GdDy4B7O18 (No. 78)
functional: ML-r2SCAN, quasi-harmonic to first order
direction-averaged linear expansion coefficient αL(300 K) computed with the r2SCAN functional: 6.0 10⁻⁶/K

interface of Al0.3125Ga0.6875As with AlAs0.9375Sb0.0625 (substrate: GaAs(001))
functional: ML-HSE06+SOC
remark: this method failed a lab check
conduction band offset of AlAs0.9375Sb0.0625 with respect to Al0.3125Ga0.6875As: -0.18 eV

tetragonal tin(110) on a β-PbF2(110) substrate
functional: ML-r2SCAN+rVV10
remark: this method failed a lab check
ideal work of separation (W_sep): 0.40 J/m^2

Ag2In2SnS6 (C2/m)
functional: ML-r2SCAN meta-GGA
remark: without LO-TO splitting
highest Γ-point phonon frequency: 312 cm^-1

ScTaO4 (No. 88)
functional: ML-r2SCAN meta-GGA
optical dielectric constant calculated with r2SCAN: 4.94

amorphous 93SiO2–7Y2O3 (mol%)
functional: ML-r2SCAN meta-GGA
remark: a learned potential made the glass
estimated band gap (tail states included): 4.94 eV

Zr6TaIn2C2N (No. 63)
functional: ML-r2SCAN meta-GGA
electrical resistivity at 300 K: 42.5 uOhm cm

BL Ca2N
functional: ML-r2SCAN+rVV10
remark: this method failed a lab check
work of adhesion (Wad): 0.504 J/m^2